Values estimated by a neural network for known or invented materials (not calculations):

Within an ML model of a dielectric-dependent hybrid + spin-orbit coupling, the interface of SrZrxTi1−xO3 (x = 0.5) with PbZrxTi1−xO3 (x = 0.5), strained to BaTiO3 (001) (remark: this method failed a lab check) is found to have an electron barrier from the first layer into the second of -0.3 eV.
the interface of BaSnO3 with LaScO3, strained to PrScO3 (001) was studied in an ML model of a dielectric-dependent hybrid + spin-orbit coupling (remark: this method failed a lab check), where its electron barrier from the first layer into the second equals 3.3 eV.
Sr0.5Ca0.5SnO3/KTa0.5Nb0.5O3 on LaAlO3(001) was studied in an ML model of a dielectric-dependent hybrid + spin-orbit coupling (remark: this method failed a lab check), where its electron barrier from the first layer into the second equals -1.3 eV.
Within an ML model of a dielectric-dependent hybrid + spin-orbit coupling, the interface of β-AlxIn1−xGaO3 (x = 0.75) with β-(AlxGa1−x)2O3 (x = 0.75), strained to β-Ga2O3 (010) (remark: this method failed a lab check) is found to have an electron barrier from the first layer into the second of 1.0 eV.
Within an ML model of a dielectric-dependent hybrid + spin-orbit coupling, Ba0.5Sr0.5TiO3/La0.5Bi0.5ScO3 on SrZr0.25Sn0.75O3(001) (remark: this method failed a lab check) is found to have an electron barrier from the first layer into the second of 1.1 eV.
BaZr0.75Ti0.25O3/KTaO3 on NaNbO3(001) was studied in an ML model of a dielectric-dependent hybrid + spin-orbit coupling (remark: this method failed a lab check), where its electron barrier from the first layer into the second equals -0.6 eV.
Within an ML model of a dielectric-dependent hybrid + spin-orbit coupling, the interface of BaSnO3 with KxNa1−xNbO3 (x = 0.5), strained to BaSnO3 (001) (remark: this method failed a lab check) is found to have an electron barrier from the first layer into the second of 0.2 eV.
Within an ML model of a dielectric-dependent hybrid + spin-orbit coupling, the interface of NaSbO3 with Sr0.5Pb0.5Zr0.25Ti0.75O3, strained to KTaO3 (001) (remark: this method failed a lab check) is found to have an electron barrier from the first layer into the second of 1.5 eV.
Within an ML model of a dielectric-dependent hybrid + spin-orbit coupling, the interface of PbTiO3 with KNbO3, strained to Ba0.5Ca0.5GeO3 (001) (remark: this method failed a lab check) is found to have an electron barrier from the first layer into the second of -0.6 eV.
the interface of KxAg1−xNbO3 (x = 0.5) with Sr0.5Pb0.5Sn0.5Ti0.5O3, strained to CaZr0.5Ge0.5O3 (001) was studied in an ML model of a dielectric-dependent hybrid + spin-orbit coupling (remark: this method failed a lab check), where its electron barrier from the first layer into the second equals 1.6 eV.
SrTiO3/PbHf0.25Ti0.75O3 on SrTiO3(001) was studied in an ML model of a dielectric-dependent hybrid + spin-orbit coupling (remark: this method failed a lab check), where its electron barrier from the first layer into the second equals -0.2 eV.
Within an ML model of a dielectric-dependent hybrid + spin-orbit coupling, the interface of β-Al0.25In0.25Ga1.5O3 with β-(AlxGa1−x)2O3 (x = 0.375), strained to β-AlIn0.5Ga0.5O3 (−201) (remark: this method failed a lab check) is found to have an electron barrier from the first layer into the second of 0.4 eV.
Within an ML model of a dielectric-dependent hybrid + spin-orbit coupling, the interface of BaxPb1−xTiO3 (x = 0.5) with BaTiO3, strained to NdScO3 (001) (remark: this method failed a lab check) is found to have an electron barrier from the first layer into the second of 0.0 eV.
the interface of KNbxSb1−xO3 (x = 0.5) with AgNbO3, strained to La0.5Y0.5Ga0.25Sc0.75O3 (001) was studied in an ML model of a dielectric-dependent hybrid + spin-orbit coupling (remark: this method failed a lab check), where its electron barrier from the first layer into the second equals -1.2 eV.
the interface of β-(InxGa1−x)2O3 (x = 0.125) with β-(AlxGa1−x)2O3 (x = 0.375), strained to β-In0.5Ga1.5O3 (−201) was studied in an ML model of a dielectric-dependent hybrid + spin-orbit coupling (remark: this method failed a lab check), where its electron barrier from the first layer into the second equals 0.5 eV.
Within an ML model of a dielectric-dependent hybrid + spin-orbit coupling, BaSnO3/LaLuO3 on Ba0.5Pb0.5SnO3(001) (remark: this method failed a lab check) is found to have an electron barrier from the first layer into the second of 3.9 eV.
Within an ML model of a dielectric-dependent hybrid + spin-orbit coupling, the interface of SrZrO3 with SrxPb1−xHfO3 (x = 0.5), strained to SmScO3 (001) (remark: this method failed a lab check) is found to have an electron barrier from the first layer into the second of -0.6 eV.
LaInO3/PbZr0.75Sn0.25O3 on SrZrO3(001) was studied in an ML model of a dielectric-dependent hybrid + spin-orbit coupling (remark: this method failed a lab check), where its electron barrier from the first layer into the second equals -0.9 eV.
the interface of SrHfO3 with AgNbO3, strained to BaSnO3 (001) was studied in an ML model of a dielectric-dependent hybrid + spin-orbit coupling (remark: this method failed a lab check), where its electron barrier from the first layer into the second equals -2.9 eV.
the interface of LaScO3 with CaxPb1−xSnO3 (x = 0.5), strained to CaSnO3 (001) was studied in an ML model of a dielectric-dependent hybrid + spin-orbit coupling (remark: this method failed a lab check), where its electron barrier from the first layer into the second equals -2.1 eV.
Within an ML model of a dielectric-dependent hybrid + spin-orbit coupling, the interface of NaTaO3 with BaxSr1−xHfO3 (x = 0.5), strained to KTaO3 (001) (remark: this method failed a lab check) is found to have an electron barrier from the first layer into the second of 1.7 eV.
BaSn0.25Ti0.75O3/BaSnO3 on BaSn0.25Ti0.75O3(001) was studied in an ML model of a dielectric-dependent hybrid + spin-orbit coupling (remark: this method failed a lab check), where its electron barrier from the first layer into the second equals -0.6 eV.
the interface of CaxPb1−xGeO3 (x = 0.5) with AgTaO3, strained to NdGaO3 (001) was studied in an ML model of a dielectric-dependent hybrid + spin-orbit coupling (remark: this method failed a lab check), where its electron barrier from the first layer into the second equals 1.2 eV.
the interface of KTaO3 with CaxPb1−xSnO3 (x = 0.5), strained to SrSnO3 (001) was studied in an ML model of a dielectric-dependent hybrid + spin-orbit coupling (remark: this method failed a lab check), where its electron barrier from the first layer into the second equals 0.3 eV.
Within an ML model of a dielectric-dependent hybrid + spin-orbit coupling, LaScO3/KTaO3 on SrTiO3(001) (remark: this method failed a lab check) is found to have an electron barrier from the first layer into the second of -2.7 eV.
the interface of LaLuO3 with La0.5Bi0.5Al0.25Sc0.75O3, strained to CaSnO3 (001) was studied in an ML model of a dielectric-dependent hybrid + spin-orbit coupling (remark: this method failed a lab check), where its electron barrier from the first layer into the second equals -2.5 eV.
Within an ML model of a dielectric-dependent hybrid + spin-orbit coupling, the interface of KxAg1−xNbO3 (x = 0.5) with YxBi1−xScO3 (x = 0.5), strained to NdScO3 (001) (remark: this method failed a lab check) is found to have an electron barrier from the first layer into the second of 2.0 eV.
Within an ML model of a dielectric-dependent hybrid + spin-orbit coupling, the interface of SrZrO3 with BaxPb1−xHfO3 (x = 0.5), strained to PbSn0.75Ti0.25O3 (001) (remark: this method failed a lab check) is found to have an electron barrier from the first layer into the second of -0.8 eV.
Within an ML model of a dielectric-dependent hybrid + spin-orbit coupling, the interface of β-(InxGa1−x)2O3 (x = 0.25) with β-(InxGa1−x)2O3 (x = 0.125), strained to β-Ga2O3 (−201) (remark: this method failed a lab check) is found to have an electron barrier from the first layer into the second of 0.1 eV.
Within an ML model of a dielectric-dependent hybrid + spin-orbit coupling, the interface of BiInO3 with SrHfxSn1−xO3 (x = 0.25), strained to Ba0.5Pb0.5SnO3 (001) (remark: this method failed a lab check) is found to have an electron barrier from the first layer into the second of 0.4 eV.
CaSn0.75Ge0.25O3/KNbO3 on PrScO3(001) was studied in an ML model of a dielectric-dependent hybrid + spin-orbit coupling (remark: this method failed a lab check), where its electron barrier from the first layer into the second equals -0.8 eV.
the interface of NaTaxNb1−xO3 (x = 0.75) with K0.5Ag0.5Ta0.5Nb0.5O3, strained to SrTiO3 (001) was studied in an ML model of a dielectric-dependent hybrid + spin-orbit coupling (remark: this method failed a lab check), where its electron barrier from the first layer into the second equals -0.5 eV.